Estimated by a model fitted to DFT

Formula  Symmetry  System  Theory  Remark  Result
hexagonal La2O3  -  complex formed by C incorporated on the La sublattice and an O vacancy defect (C_La–Vac_O)  ML-HSE06  shallow levels aren't counted  transition level below conduction band (-2/-3) 1.29 eV
baddeleyite-type HfO2  -  complex formed by Br incorporated on the O sublattice and Sn incorporated on the Hf sublattice (Br_O–Sn_Hf)  ML-predicted HSE06  shallow levels aren't counted  transition level below conduction band (+3/+1) 5.01 eV
monoclinic ZrO2  P21/c  Re on Zr's site next to a vacancy of O  surrogate HSE06  shallow levels aren't counted  transition level below conduction band (-2/-3) 0.3 eV
monoclinic ordered Hf0.5Zr0.5O2  Pc, No. 7  complex formed by Mn incorporated on the Hf sublattice and Zn incorporated on the Hf sublattice (Mn_Hf–Zn_Hf), long-range-ordered alloy  ML-estimated HSE06  shallow levels aren't counted  transition level below conduction band (+2/+1) 5.09 eV